Machine-learning estimates, not calculations

| Crystal | Space group | System | Theory | Result |
|---|---|---|---|---|
| β-Ga₂O₃ | C2/m | complex of Si on the Ga site and W on the Ga site (SiGa–WGa) | ML-HSE06 hybrid DFT | complex binding energy (neutral defects, energy cost of separating the pair) -0.04 eV |
| diamond cubic Si | Fd3̄m | complex of As on a lattice site and Li at an interstitial site (As_Si–Liᵢ) | ML-estimated HSE06 hybrid DFT | complex binding energy ((As_Si-Liᵢ)²⁺ formed from As_Si⁺ + Liᵢ⁺, energy cost of separating the pair) -0.47 eV |
| wurtzite AlN | - | complex of La on the Al site and La on the Al site (LaAl–LaAl) | surrogate HSE06 hybrid DFT | complex binding energy ((La_Al-La_Al)⁰ formed from La_Al⁰ + La_Al⁰, energy cost of separating the pair) -0.02 eV |
| theta-Al₂O₃ | - | complex of the O vacancy and Be at an interstitial site (V_O–Beᵢ) | surrogate HSE06 hybrid DFT | complex binding energy (neutral defects, energy cost of separating the pair) 0.63 eV |
| baddeleyite-type HfO₂ | - | complex of Ti on the Hf site and vanadium at an interstitial site | estimated HSE06 hybrid DFT | complex binding energy ((Ti_Hf-vanadiumᵢ)⁰ formed from Ti_Hf⁻ + vanadiumᵢ⁺, energy cost of separating the pair) 0.94 eV |
| zinc-blende GaAs | - | complex of Ta on the Ga site and Y on the Ga site (TaGa–YGa) | ML-predicted HSE06 hybrid DFT | complex binding energy (neutral defects, energy cost of separating the pair) 0.11 eV |
| wurtzite GaN | P6₃mc | complex of Mn on the Ga site and Sb on the Ga site (MnGa–SbGa) | ML-HSE06 hybrid DFT | complex binding energy ((Mn_Ga-Sb_Ga)²⁺ formed from Mn_Ga⁰ + Sb_Ga²⁺, energy cost of separating the pair) 0.18 eV |
| HfSiO4 | I41/amd | Nb on Si's site next to interstitial Fe | estimated HSE06 hybrid DFT | complex binding energy (EF = Ev + Eg/2, energy cost of separating the pair) 0.16 eV |
| tungstenite (WS₂) | P6₃/mmc | complex of Sb on the W site and Si on the S site (SbW–SiS) | ML-predicted HSE06 hybrid DFT | complex binding energy ((Sb_W-Si_S)⁰ formed from Sb_W⁻ + Si_S⁰ + h⁺, energy cost of separating the pair) 0.56 eV |
| monoclinic ZrO₂ | - | complex of Ba on the Zr site and H at an interstitial site (Ba_Zr–Hᵢ) | estimated HSE06 hybrid DFT | complex binding energy (Fermi level at the host's own trapped hole's level, energy cost of separating the pair) 0.09 eV |
| β-SiC | - | complex of Co on the C site and Zn on the C site (CoC–ZnC) | surrogate HSE06 hybrid DFT | complex binding energy ((Co_C-Zn_C)⁰ formed from Co_C⁺ + Zn_C⁻, energy cost of separating the pair) 1.63 eV |
| HfZrO4 | Pc | interstitial F next to interstitial H, an ordered alloy | ML-estimated HSE06 hybrid DFT | complex binding energy ((Fᵢ-Hᵢ)⁺ formed from Fᵢ⁰ + Hᵢ⁺, energy cost of separating the pair) 0.18 eV |
| rutile SnO₂ | P4₂/mnm | complex of S on the O site and the O vacancy (SO–VO) | ML-predicted HSE06 hybrid DFT | complex binding energy ((S_O-V_O)⁸⁺ formed from S_O⁶⁺ + V_O²⁺, energy cost of separating the pair) -2.62 eV |
| alpha-quartz SiO2 | P3221 | Ge on Si's site next to interstitial Fe | ML-predicted HSE06 hybrid DFT | complex binding energy ((Ge_Si-Feᵢ)²⁺ formed from Ge_Si⁰ + Feᵢ²⁺, energy cost of separating the pair) 0.11 eV |
| β-Si₃N₄ | P6₃/m | complex of Sc on the Si site and H at an interstitial site (Sc_Si–Hᵢ) | ML-predicted HSE06 hybrid DFT | complex binding energy (EF = Ev + Eg/2, energy cost of separating the pair) 1.23 eV |
| zinc-blende InP | F4̄3m | complex of Se on the P site and Ta on the In site (SeP–TaIn) | surrogate HSE06 hybrid DFT | complex binding energy ((Se_P-Ta_In)²⁺ formed from Se_P⁺ + Ta_In⁺, energy cost of separating the pair) -0.31 eV |